Machine-learning estimates for possibly hypothetical materials (not simulated directly).

With ML-DFT-HSE06, we obtain for NiAl$_2$O$_4$ (nickel aluminum oxide) [Ima2, #46] an estimated E$_g$ of 4.36 eV.
With ML-r2SCAN+rVV10 with HSE06 band edges, we obtain for the Fddd RuAl$_2$(001)/Fm$\bar{3}$m Na$_2$Te(110) heterojunction a valence band offset E$_v$(film) − E$_v$(substrate) of 2.40 eV.
Calculations on a CuAu(101)/LiGaO$_2$(100) (β-NaFeO2 structure) stack with ML-r2SCAN+rVV10 with HSE06 band edges yield a barrier height Φ$_{Bn}$ of 2.14 eV.
Calculations on the Ga_Ge + Ge_Ga antisite pair in Ni$_4$GaGe (nickel gallium germanide) [Cmcm, #63] (charge: 0) with ML-DFT-r2SCAN yield a formation energy of a close antisite pair of 0.06 eV.
Calculations on the amorphous Ba$_{0.6}$As$_{0.4}$O$_{1.6}$/1L MoSe$_2$ insulator-semiconductor interface with ML-r2SCAN with hybrid band edges (remark: a learned potential made the glass; this method failed a lab check) yield a conduction band offset (insulator relative to the semiconductor) of 2.59 eV.
Calculations on selenium-site nitrogen in SnSe (tin selenide) [Pnma, #62] with ML-DFT-HSE06 (remark: further charges may be stable) yield a (0/-) thermodynamic transition level above the valence band edge of 0.01 eV.
With ML-DFT-r2SCAN, we obtain for amorphous Fe61B33La6 (remark: a learned potential made the glass) a density of 6.86 g/cc.
With ML-r2SCAN with HSE06's shift, we obtain for a-Si$_{0.75}$Te$_{0.25}$O$_{0.819}$N$_{0.787}$ (remark: a learned potential made the glass; this method failed a lab check) an estimated Tauc gap of 3.33 eV.
Calculations on P-6m2 MoP(10-11) on Fm-3m Ag(111) with ML-r2SCAN+rVV10 (remark: this method failed a lab check) yield an interfacial work of separation of 2.38 J m⁻².
Calculations on the (111) face of NaLi$_5$O$_3$ (sodium lithium oxide) [P4/nmm, #129] with ML-r2SCAN+rVV10 yield a surface energy per unit area of 0.82 J m⁻².
With ML-BEEF-vdW, on RPBE's structures, we obtain for the (10$\bar{1}$0) face of Mg$_5$Cu$_4$Ge (magnesium copper germanide) [P321, #150] an energy of adsorption E$_{ad}$ of nitrogen at the BEEF-vdW level of -0.06 eV.
With ML-r2SCAN with HSE06 band edges, we obtain for ZrB2 on c-BN(001) (remark: this method failed a lab check) a barrier height Φ$_{Bn}$ of 2.89 eV.